Within ML-r²SCAN with HSE06 band edges, a hydrogen interstitial defect in Ti₃Sn₇O₂₀ in No. 65 (remark: further charges may be stable) is found to have an ε(+/0) − Ev of 3.14 eV.

Within ML-r²SCAN with HSE06 band edges, a hydrogen interstitial defect in SrCu₂GeS₄ in No. 154 (remark: further charges may be stable) is found to have an ε(0/-) − Ev of 1.17 eV.

Within an ML model of a dielectric-dependent hybrid + spin-orbit coupling, the PbTiO₃/CaGeO₃ interface on LaInO₃(001) (remark: this method failed a lab check) is found to have a valence band discontinuity ΔEv (positive if higher in the first layer) of 1.08 eV.

A neutral vacancy on the oxygen sublattice in Ba₃Y₂Cu₂IrO₁₀ in No. 12 (O-rich regime) was studied in ML-r2SCAN, where its E_form equals 3.28 eV.

The (211) surface of Mg4ZrSbPd10 in I-4 was studied in an ML model of the study of adsorption in HSE06+D4 (starting from r²SCAN's structures), where its CH₃ adsorption energy (HSE06+D4) equals 0.34 eV.

TaMnNi₁₄ in No. 123 was studied in ML-r2SCAN, where its bulk modulus equals 210 GPa.

Fr₂Rb₃BrO₆ in No. 12 was studied in ML-r2SCAN, where its me* equals 0.53 m_0.

A neutral vacancy on the zinc sublattice in Zn₂Sn in No. 62 (Zn-rich regime) was studied in ML-r2SCAN, where its E_form equals -0.05 eV.

Within ML-r²SCAN+rVV10, a-Ge–Te–Se (29 at.% Ge, 26 at.% Te and 45 at.% Se) (remark: a learned potential made the glass) is found to have a density of 4.62 g cm⁻³.

Within ML-r²SCAN+rVV10, KTi₆Nb₆AgSe₁₆ in No. 174 is found to have an E_f of -1.18 eV per atom.

YPd₂Ge₂ in No. 139 was studied in ML-r2SCAN (remark: without LO-TO splitting), where its ω_max(Γ) equals 259 cm-1.

the Al₀.₃₇₅In₀.₆₂₅P/Al₀.₇₅In₀.₂₅As interface on InP(001) was studied in ML-HSE06 + spin-orbit coupling (remark: this method failed a lab check), where its conduction band discontinuity ΔEc (positive if higher in the second layer) equals 0.03 eV.

Within ML-r2SCAN, a Ba₂HfGe(114) slab in No. 139 is found to have a work function Φ of 2.34 eV.

the CdTe₀.₄₃₇₅S₀.₅₆₂₅/In₀.₁₂₅Al₀.₈₇₅As₀.₅₆₂₅Sb₀.₄₃₇₅ interface on InAs(001) was studied in ML-HSE06 + spin-orbit coupling (remark: this method failed a lab check), where its valence band discontinuity ΔEv (positive if higher in the first layer) equals -0.62 eV.

Within ML-r2SCAN, a-AlBaSiOx (Al:Ba:Si = 85:13:2) (remark: a learned potential made the glass) is found to have a static dielectric constant of 9.0.

the ML MoSe₂–a-HoO₀.₉₁N₀.₃₉ interface was studied in ML-r²SCAN with hybrid band edges (remark: a learned potential made the glass; this method failed a lab check; 4f levels left out), where its conduction band discontinuity ΔEc (positive if higher in the insulator) equals 2.28 eV.

a film of rhombohedral BaTiO₃ (112̄0) on pyrite-type CuS₂ (110) was studied in ML-r²SCAN+rVV10 (remark: this method failed a lab check), where its separation work equals 0.81 J/m².

Within ML-r²SCAN with HSE06 band edges, a film of ErAu₂ on SiGe (001) (remark: this method failed a lab check; 4f levels left out) is found to have a Schottky barrier Φn of 0.41 eV.

A vanadium dopant on a germanium site in germanium diselenide in No. 122 was studied in ML-r²SCAN+rVV10 with HSE06 band edges (remark: further charges may be stable), where its ε(+/0) − Ev equals 0.43 eV.

Within ML-HSE06, Sr2VN3 in Cmcm is found to have an estimated bandgap energy of 1.80 eV.

Within an ML model of a dielectric-dependent hybrid + spin-orbit coupling, the Bi₀.₅La₀.₅YS₃/LaY₀.₂₅Al₀.₇₅O₃ interface on LaScO₃(001) (remark: this method failed a lab check) is found to have a valence band discontinuity ΔEv (positive if higher in the first layer) of 0.36 eV.

A magnesium dopant on a gallium site in Ca₅Ga₆O₁₄ in No. 36 was studied in ML-r²SCAN with HSE06 band edges (remark: further charges may be stable), where its ε(0/-) − Ev equals 1.39 eV.

a film of NbNi₃ on β-Ga₂O₃ (010) was studied in ML-r2SCAN, where its interfacial energy γ equals 1.36 J/m².

a film of fcc Co (100) on rhombohedral InGaZnO₄ (112̄0) was studied in ML-r²SCAN+rVV10 (remark: this method failed a lab check), where its separation work equals 1.79 J/m².